Surrogate-model predictions

LaAlO3 [R-3c], S migration by the interstitial mechanism, rhombohedral, charge -2 by estimated r2SCAN meta-GGA → migration barrier 1.46 eV
TiO2 [I41/amd], Cu migration by the vacancy mechanism, anatase, on Ti's site, paired with a vacancy of Ti, charge -6 by ML-predicted HSE06 hybrid DFT → migration barrier 2.01 eV
SiC [P63mc, No. 186], vacancy-assisted diffusion of substitutional Sc on C sites, 4H, charge state -2 by estimated HSE06 hybrid DFT → migration barrier 4.62 eV
HfO2 [P21/c, No. 14], Cd(i) diffusion, monoclinic, charge state +2 by ML-predicted HSE06 hybrid DFT → migration barrier 2.51 eV
GaSb [F-43m, No. 216], Ge(i) diffusion, zinc-blende, charge state +2 by surrogate r2SCAN meta-GGA → migration barrier 1.07 eV
GaN [P63mc, No. 186], vacancy-assisted diffusion of substitutional Zn on Ga sites, wurtzite, charge state -3 by estimated HSE06 hybrid DFT → migration barrier 2.26 eV
ZnS [F-43m, No. 216], vacancy-assisted diffusion of substitutional Zr on Zn sites, zinc-blende, charge state -1 by ML-predicted r2SCAN meta-GGA → migration barrier 1.73 eV
Nb [Im-3m], B migration by the interstitial mechanism, bcc by ML-estimated r2SCAN meta-GGA → migration barrier 0.98 eV
LiTaO3 [R3c, No. 161], Pd(i) diffusion, rhombohedral, charge state +2 by surrogate r2SCAN meta-GGA → migration barrier 1.68 eV
Ge [Fd-3m], Ru migration by the interstitial mechanism, diamond-cubic, charge 0 by estimated r2SCAN meta-GGA → migration barrier 0.71 eV
GeO2 [P42/mnm, No. 136], Sb(i) diffusion, rutile, charge state +1 by ML-estimated r2SCAN meta-GGA → migration barrier 0.91 eV
ZrSiO4 [I41/amd, No. 141], Zn(i) diffusion, zircon-type, charge state 0 by ML-r2SCAN meta-GGA → migration barrier 0.34 eV
CdTe [F-43m], O migration by the vacancy mechanism, zinc-blende, on Te's site, paired with a vacancy of Te, charge 0 by surrogate r2SCAN meta-GGA → migration barrier 1.7 eV
C [Fd-3m, No. 227], Ti(i) diffusion, diamond-cubic, charge state +1 by estimated r2SCAN meta-GGA → migration barrier 2.04 eV
ZnTe [F-43m, No. 216], Ti(i) diffusion, zinc-blende, charge state 0 by estimated HSE06 hybrid DFT → migration barrier 1.2 eV